Estimated by a model fitted to DFT

- diamond cubic Si in Fd-3m, interstitial Cl next to interstitial Ni: estimated DFT-HSE06 (remark: shallow levels aren't counted) transition level above valence band (+1/0) 1.02 eV